Surrogate-model predictions (not first-principles results)

[ML-GW (G0W0 from r2SCAN)] magnesium silicon arsenide (space group Pmn2₁, #31): predicted SOC-corrected minimum direct gap = 1.34 eV